At the ML-r2SCAN, quasi-harmonic to first order level, Mg3Si6N11 (P4bm) shows a mean linear thermal expansion at 300 K by r2SCAN of 2.3 10⁻⁶/K.

At the ML-r2SCAN+rVV10 level, Ta5Si3 (110) deposited on TaON (100) (remark: this method failed a lab check) shows a work of separation of 2.81 J/m².

At the ML-r2SCAN+rVV10 level, a-Y0.48Ga0.28Zr0.24OxNy (N/(N+O) = 0.3) (remark: a learned potential made the glass) shows a density of 5.23 g/cm³.

According to ML-DFT (r2SCAN), Ba2NbN3 (Cmc21) has a hole mass of 2.90 m_e.

According to ML-TASK, HgZnTe2 (I-42d) has a predicted band gap of 1.18 eV.

At the ML-r2SCAN+rVV10 with HSE06 band edges level, a WSe2 (0001)/BeAl2O4 (100) stack shows a valence offset (film less substrate) of 1.53 eV.

According to ML-r2SCAN+rVV10, BaGaSn2S5 (Cmc21) (remark: without LO-TO splitting) has a top optical phonon of 369 cm-1.

According to ML-hybrid DFT (HSE06), YbYMg4F14 (P63) has an electronic permittivity of 2.08.

According to ML-DFT (r2SCAN), RhGa/GaN (10-10) has an interface energy of 1.67 J/m².

According to ML-DFT (r2SCAN), amorphous SiO2/HfO2 with an oxide layer of 50% Li and 50% Te (remark: a learned potential made the glass; this method failed a lab check; the HfO2 is largely crystalline) has a threshold shift of -0.943 V.

According to ML-r2SCAN with HSE06 band edges, C substituting for N in HgGeN2 (I-42d) (remark: further charges may be stable) has a transition level above valence band (0/-1) of 0.88 eV.

At the ML-DFT (r2SCAN) level, the MnBZn2 (112) surface (Immm) shows a work function of 4.58 eV.